Properties predicted by machine learning.

Calculations on tetragonal PdSe(001)/fcc Cu(110), lattice match 3 with ML-r²SCAN+rVV10 yield a minimum atom–atom distance between film and substrate of 2.36 angstrom. Calculations on I4/mcm AgAuF4(100) on P4/nmm LaSF(001) with ML-r²SCAN+rVV10 yield a minimum atom–atom distance between film and substrate of 2.25 angstrom. Calculations on orthorhombic ScGe2(010)/CuAu-type NbIr(101) with ML-r²SCAN+rVV10 yield a minimum atom–atom distance between film and substrate of 2.51 angstrom. With ML-r²SCAN+rVV10, we obtain for cubic InSb(100)/monoclinic MgGeO3(11-1) a minimum atom–atom distance between film and substrate of 2.22 angstrom. Calculations on Pbam Y4C5(100) on Fm-3m HfN(100) with ML-r²SCAN+rVV10 yield a minimum atom–atom distance between film and substrate of 2.22 angstrom. Calculations on rhombohedral Ni3S2(10-11)/cubic Si(111) with ML-r²SCAN+rVV10 yield a minimum atom–atom distance between film and substrate of 2.20 angstrom. With ML-r²SCAN+rVV10, we obtain for tetragonal SrHBr(001)/rhombohedral CuInO2(01-12) a minimum atom–atom distance between film and substrate of 2.89 angstrom. Calculations on cubic ZrMo2(100)/tetragonal InGaAs2(001) [zincblende (100)], lattice match 2 with ML-r²SCAN+rVV10 yield a minimum atom–atom distance between film and substrate of 2.53 angstrom.